# Values estimated by a neural network (not simulated directly)

When Y2O2S (Immm) is calculated with ML-r2SCAN+rVV10 (remark: without LO-TO splitting), the top optical phonon is 529 cm-1. When Sr4NF5 (Immm) is calculated with ML-r2SCAN (remark: without LO-TO splitting), the top optical phonon is 426 cm-1. When AgCd2InSe4 (Pmn21) is calculated with ML-r2SCAN+rVV10 (remark: without LO-TO splitting), the top optical phonon is 213 cm-1. We ran ML-r2SCAN on Ba7GeN6 (Pbcn) (remark: without LO-TO splitting) and found that its top optical phonon is 581 cm-1. We ran ML-r2SCAN on CsCuSiAg3Se4 (I4/mcm) (remark: without LO-TO splitting) and found that its top optical phonon is 415 cm-1. When MnGaSnO5 (Pnnm) is calculated with ML-r2SCAN+U (remark: without LO-TO splitting), the top optical phonon is 811 cm-1. When Sr3Mo2O9 (C2/c) is calculated with ML-HSEsol (remark: without LO-TO splitting), the top optical phonon is 902 cm-1. When GaAl11O17 (P63/mmc) is calculated with ML-r2SCAN (remark: without LO-TO splitting), the top optical phonon is 961 cm-1. When Li4Zn3S5 (R3m) is calculated with ML-r2SCAN+rVV10 (remark: without LO-TO splitting), the top optical phonon is 473 cm-1. We ran ML-r2SCAN on BaAgTeF (R-3m) (remark: without LO-TO splitting) and found that its top optical phonon is 220 cm-1. When MnFeOS (P63mc) is calculated with ML-r2SCAN (remark: without LO-TO splitting), the top optical phonon is 558 cm-1. When Rb3TiF7 (P4/mbm) is calculated with ML-r2SCAN+U (remark: without LO-TO splitting), the top optical phonon is 635 cm-1.